# Estimates from a network trained on simulations

ML-r2SCAN+rVV10 run on monoclinic AuInSe3 (space group #12) finished: formation energy = -0.3 eV/atom